I4_1/amd Mo2N (101) deposited on F-43m TiNiSn (110)
functional: ML-r2SCAN+rVV10 with HSE06 band edges
remark: this method failed a lab check
electron barrier: 0.2 eV

P4/mmm NbIr (101) deposited on P4bm Ba2TiSi2O8 (100)
functional: ML-r2SCAN+rVV10 with HSE06 band edges
remark: this method failed a lab check
electron barrier: 1.2 eV

P6_3/mmc NbSe2 (0001) deposited on F-43m AlAs (100), coincidence cell 2
functional: ML-r2SCAN+rVV10 with HSE06 band edges
remark: this method failed a lab check
electron barrier: 1.4 eV

Fm-3m Rh2P(111) on P-4m2 Si3Ge(210) [diamond structure (310)]
functional: ML-r2SCAN+rVV10 with HSE06 band edges
remark: this method failed a lab check
electron barrier: 0.5 eV

P-3m1 Ta2C(01-11) on Cmc21 Bi2SiO5(100)
functional: ML-r2SCAN+rVV10 with HSE06 band edges
remark: this method failed a lab check
electron barrier: 1.2 eV

Cmcm CaAg(001) on I-42d ZnGeAs2(110)
functional: ML-r2SCAN+rVV10 with HSE06 band edges
remark: this method failed a lab check
electron barrier: 0.6 eV

Pm-3m ScAl3(100) on Fm-3m RbBr(100)
functional: ML-r2SCAN+rVV10 with HSE06 band edges
remark: this method failed a lab check
electron barrier: 1.1 eV

Fm-3m VH2(110) on C2/c YNbO4(010)
functional: ML-r2SCAN+rVV10 with HSE06 band edges
remark: this method failed a lab check
electron barrier: 0.7 eV

C2/m NbAs2(001) on I4/mmm Ba2ZrS4(001)
functional: ML-r2SCAN+rVV10 with HSE06 band edges
remark: this method failed a lab check
electron barrier: -0.7 eV

Pnma PdSi (011) deposited on C2/c LuNbO4 (010)
functional: ML-r2SCAN+rVV10 with HSE06 band edges
remark: this method failed a lab check
electron barrier: 0.5 eV

Fm-3m NbN (100) deposited on Cmcm La3TaO7 (001)
functional: ML-r2SCAN+rVV10 with HSE06 band edges
remark: this method failed a lab check
electron barrier: 1.2 eV

I4/mcm Zr2Si (101) deposited on I23 Bi12SiO20 (110)
functional: ML-r2SCAN+rVV10 with HSE06 band edges
remark: this method failed a lab check
electron barrier: 1.1 eV

P42/mnm MoO2(100) on I41/amd TiO2(101), fit 2
functional: ML-r2SCAN+rVV10 with HSE06 band edges
remark: this method failed a lab check
electron barrier: 0.7 eV

P63/mmc Re(0001) on F-43m ZnS(100), fit 2
functional: ML-r2SCAN+rVV10 with HSE06 band edges
remark: this method failed a lab check
electron barrier: 1.7 eV

Fm-3m Al (100) deposited on Fm-3m CaO (100)
functional: ML-r2SCAN+rVV10 with HSE06 band edges
remark: this method failed a lab check
electron barrier: 1.7 eV

Fm-3m PrH2 (110) deposited on I4/mmm Sr4As2O (001)
functional: ML-r2SCAN+rVV10 with HSE06 band edges
remark: this method failed a lab check; 4f levels left out
electron barrier: 0.1 eV